Task: estimate the ML-r2SCAN+rVV10 result for MnP-structured PdSi (011) covered by La (001).
Answer: spacing 1.8 Å

Task: estimate the ML-r2SCAN+rVV10 result for Mo-terminated A15-structured Mo<sub>3</sub>Si (110) covered by Cr (110).
Answer: spacing 1.9 Å

Task: estimate the ML-r2SCAN+rVV10 result for Pd(111) on PtSi(210) (MnP structure).
Answer: spacing 1.6 Å

Q: What does ML-r2SCAN+rVV10 give for Re(0001) on Ti2N(110) (anti-rutile structure)?
A: The spacing is 1.8 Å.

Task: estimate the ML-r2SCAN+rVV10 result for Ga<sub>2</sub>O<sub>3</sub> (11−20) (corundum type) covered by Ag (111).
Answer: spacing 2.2 Å

Task: estimate the ML-r2SCAN+rVV10 result for Re-terminated rhenium diboride-structured ReB<sub>2</sub> (0001) covered by Co (0001).
Answer: spacing 2.1 Å

Task: estimate the ML-r2SCAN+rVV10 result for ZrO<sub>2</sub> (110) (polar orthorhombic hafnia type) covered by Cu (001).
Answer: spacing 2.0 Å

Task: estimate the ML-r2SCAN+rVV10 result for Ga-terminated 211 MAX-structured Ti<sub>2</sub>GaC (0001) covered by TiN (001).
Answer: spacing 2.3 Å

Q: What does ML-r2SCAN+rVV10 give for K2NiF4-structured Sr<sub>2</sub>TiO<sub>4</sub> (001) covered by Al (001)?
A: The spacing is 2.4 Å.

Task: estimate the ML-r2SCAN+rVV10 result for anti-CdI2-structured Ta<sub>2</sub>C (0001) covered by CuPd (110).
Answer: spacing 2.2 Å

Q: What does ML-r2SCAN+rVV10 give for Ru(0001) on NbN(001) (rock salt structure)?
A: The spacing is 2.2 Å.

Q: What does ML-r2SCAN+rVV10 give for γ-LiAlO2-structured LiAlO<sub>2</sub> (100) covered by Tl (0001)?
A: The spacing is 3.0 Å.